ML estimates for real and hypothetical materials:

We ran ML-r²SCAN+rVV10 on KTa2Cl11 in P-1 and found that its elastic modulus is 18 GPa.
We ran ML-r²SCAN+U+rVV10 on RbTi2Cl7 in P2/c and found that its elastic modulus is 27 GPa.